compound  space group  case  method  remark  result
radium oxide  R3m  -  ML-r²SCAN  -  predicted E_gap 2.3 eV
Fm-3m Pd(100) on Pnnm InS(100)  -  -  ML-r2SCAN+rVV10 with HSE06 band edges  this method failed a lab check  ΦBn 0.3 eV
AgMg(110) on top of magnesium orthosilicate (100) (olivine type)  -  -  ML-r2SCAN+rVV10  this method failed a lab check  ideal work of separation (W_sep) 1.0 J/m2
Cu₂MgSiSe₃S  Cm  temp. 300 K  ML-r2SCAN+rVV10  -  kL (no isotope scattering) 5 W/m·K